Q: What does ML-r²SCAN give for Y2NbRh3 in P-3m1?
A: The rms Fermi velocity ⟨v_F²⟩^(1/2) is 3.63 ×10⁵ m/s.

Task: estimate the ML-DD-r²SCANH with spin-orbit coupling result for Ga6AsSb5 in C2.
Answer: difference between the lowest direct and fundamental band gaps (E_dir − Eg) in DD-r2SCANH 0.002 eV

Q: What does ML-r²SCAN give for LaAg3Al in I4mm (remark: probably metallic, and in good metals electrons carry most of the heat)?
A: The minimum lattice thermal conductivity κ_min is 0.435 W/m-K.

Q: What does ML-r²SCAN+rVV10 give for calcium metaphosphate in C2/c?
A: The SOC-corrected cohesive energy is 5.69 eV atom⁻¹.

Task: estimate the ML-r²SCAN+U+rVV10 result for K3MnCl6 in P21/c.
Answer: Js 0.178 T

Task: estimate the ML-r²SCAN+rVV10 shifted to the HSE06 gap result for AsBi3O4Br4 in P-1.
Answer: refractive index at 589 nm 2.39

Task: estimate the ML-r²SCAN result for Li2EuSiS4 in I-42m.
Answer: largest sphere-integrated spin magnetic moment 6.77 Bohr magnetons

Q: What does ML-r²SCAN give for Ni9MgAg2 in P4/mmm?
A: The imaginary part of the dielectric constant due to interband transitions at 2 eV is 16.3.

Task: estimate the ML-r²SCAN result for Cd2SbN3 in Cmc21.
Answer: estimated hydrostatic deformation potential of the gap (dE_g/dlnV) -2.69 eV

Q: What does ML-r²SCAN give for Mn3Ga2Sn3O12 in Cc?
A: The net spin moment is 0.000 Bohr magnetons per atom.

Task: estimate the ML-r²SCAN shifted to the HSE06 gap result for Li2Zn3Si5C9 in P21.
Answer: optical anisotropy Δn (589 nm) 0.27

Task: estimate the ML-r²SCAN result for TaTi3Mn2V6Zn4 in P4/mmm.
Answer: ν 0.277